crystal, space group, system, functional, electron work function [eV]
tetragonal IrRu4Hf5, "P4/mmm, tetragonal", (100) surface, ML-DFT (PBEsol), 3.76
monoclinic PbPdNd2, "C2/c, monoclinic", (20-1) surface, ML-DFT (r2SCAN), 3.20
orthorhombic Pt5Ni5Y2, "Pmmm, orthorhombic", (112) surface, ML-DFT (r2SCAN), 4.38
tetragonal Cu2YCa, "P4_2/mmc, tetragonal", (112) surface, ML-r2SCAN+rVV10, 2.99
rhombohedral ScPa2KP4, "R-3m, rhombohedral", (01-18) surface, ML-DFT (r2SCAN), 3.37
orthorhombic Pt3Y2Si, "Pmc2_1, orthorhombic", (100) surface, ML-DFT (r2SCAN), 2.99
VPd, Pmma, (411) surface, ML-DFT (r2SCAN), 4.45
tetragonal Ru2Cr, "I4_1/amd, tetragonal", (112) surface, ML-DFT (r2SCAN), 4.51